Values estimated by a neural network for possibly hypothetical materials (not first-principles results)

ML-r2SCAN+rVV10 run on C10H9Cl4N3Pt (P21/m) finished: hole mass = 5.1 m_e
ML-r2SCAN+rVV10 run on Ge1 Pb6 S3 Se4 (P212121, #19) finished: hole mass = 0.50 m_e
ML-r2SCAN+U run on Br2 Ni3 O10 Se4 (C2/m, #12) finished: hole mass = 3.3 m_e
ML-r2SCAN meta-GGA run on O6 Se1 Sr3 (P21, #4) finished: hole mass = 8.0 m_e
ML-r2SCAN meta-GGA run on Be15 Li4 O19 Ru1 (Cm, #8) finished: hole mass = 13.4 m_e
ML-r2SCAN+rVV10 run on Ca4AsNTe (Cmcm) finished: hole mass = 0.51 m_e
ML-r2SCAN meta-GGA run on Ca2 La1 O6 Sb1 (P-1, #2) finished: hole mass = 4.1 m_e
ML-r2SCAN+rVV10 run on LiTl2SnCl5 (Cmc21) finished: hole mass = 1.39 m_e
ML-r2SCAN+rVV10 run on C34H32Cl2O4 (P-1, #2) finished: hole mass = 8.9 m_e
ML-r2SCAN meta-GGA run on Lu3PrV4O16 (C222) finished: hole mass = 4.4 m_e
ML-r2SCAN meta-GGA run on Ag1 Ca2 O6 V1 (Cmc21, #36) finished: hole mass = 5.7 m_e
ML-r2SCAN meta-GGA run on Mg2 Mn1 S6 Sc2 (C2/m, #12) finished: hole mass = 3.9 m_e
ML-r2SCAN+rVV10 run on ordered Mg0.5Zn0.5TeSeO5 (C2221, #20) finished: hole mass = 4.1 m_e
ML-r2SCAN meta-GGA run on Ac1 Al1 O4 Rb2 (P2/m, #10) finished: hole mass = 2.23 m_e
ML-r2SCAN+rVV10 run on C3H6LiO7P (P-1, #2) finished: hole mass = 13.4 m_e
ML-r2SCAN+rVV10 run on ZnH5C8N2O4 (P21/c) finished: hole mass = 9.7 m_e
ML-r2SCAN+rVV10 run on Tl4TeSe (P21/m) finished: hole mass = 0.34 m_e
ML-r2SCAN+rVV10 run on Li3TlF6 (P31c) finished: hole mass = 7.7 m_e
ML-HSE06 with spin-orbit coupling where it matters, averaged at 300 K, over all directions run on Al1 Cd1 Sb1 Te1 (R3m, #160) finished: mean hole mass in HSE06 = 0.38 mₑ
ML-r2SCAN+U run on NiBi2Cl8 (Cmm2) finished: hole mass = 3.5 m_e
ML-r2SCAN+rVV10 run on KBa2F5 (I4/mmm) finished: hole mass = 4.7 m_e
ML-r2SCAN+U run on As2 Co2 O5 (P-1, #2) finished: hole mass = 7.8 m_e
ML-r2SCAN+rVV10 run on CeNb2I7Br (P42/m) finished: hole mass = 8.0 m_e
ML-r2SCAN meta-GGA run on Cl1 N1 Pb1 S1 Zn1 (Pnma, #62) finished: hole mass = 1.06 m_e